Machine-learning estimates, not calculations

| Crystal | Symmetry | Case | Functional | Remark | Result |
|---|---|---|---|---|---|
| corundum (Al$_{2}$O$_{3}$) | - | carbon–hafnium complex ($\mathrm{C_{i}}$–$\mathrm{Hf_{Al}}$) | ML-predicted DFT-HSE06 | - | complex binding energy (Fermi energy at the conduction band edge, positive = bound) 1.5 eV |
| 3C-SiC | F$\bar{4}$3m, no. 216 | silicon–cobalt complex ($\mathrm{Si_{i}}$–$\mathrm{Co_{i}}$) | estimated DFT-HSE06 | - | complex binding energy (neutral defects, positive = bound) 1.16 eV |
| polar orthorhombic HfO$_{2}$ | Pca2$_{1}$, no. 29 | beryllium–niobium complex ($\mathrm{Be_{i}}$–$\mathrm{Nb_{Hf}}$) | ML-estimated DFT-HSE06 | - | complex binding energy ($\mathrm{Nb_{Hf}}$′ + $\mathrm{Be_{i}}$′′ → ($\mathrm{Nb_{Hf}}$-$\mathrm{Be_{i}}$)′′′, positive = bound) 0.66 eV |
| C | Fd-3m | Si on C's site next to interstitial C | surrogate DFT-HSE06 | - | complex binding energy ($\mathrm{Si_{C}}^{×}$ + $\mathrm{C_{i}}$′ → ($\mathrm{Si_{C}}$-$\mathrm{C_{i}}$)′, positive = bound) 2.11 eV |
| m-ZrO$_{2}$ | - | tantalum–arsenic complex (TaZr–AsZr) | estimated DFT-HSE06 | shallow levels aren't counted | (2-/0) level relative to the valence band maximum 4.4 eV |
| 2H-AlN | - | chlorine–lithium complex ($\mathrm{Cl_{i}}$–$\mathrm{Li_{Al}}$) | estimated DFT-HSE06 | - | complex binding energy (neutral defects, positive = bound) 4.19 eV |
| hexagonal GaN | - | hydrogen–gallium complex ($\mathrm{H_{i}}$–$\mathrm{Ga_{i}}$) | ML-estimated DFT-HSE06 | shallow levels aren't counted | (0/2+) level relative to the valence band maximum 2.55 eV |
| diamond cubic Si | Fd$\bar{3}$m, no. 227 | iron–tellurium complex ($\mathrm{Fe_{i}}$–$\mathrm{Te_{Si}}$) | surrogate DFT-HSE06 | - | complex binding energy (Fermi energy at mid-gap, positive = bound) -0.02 eV |